Machine-learning estimates, not calculations

P43212 Cu2S(102)/P-3m1 ZrSe2(0001) junction / ML-predicted r2SCAN+rVV10 / work of separation: 0.6 J/m²
Au(001) on HfSi2(111) (C49 structure) / ML-predicted r2SCAN+rVV10 (remark: this method has passed no lab check, and failed one on pairs that react) / work of separation: 2.4 J/m²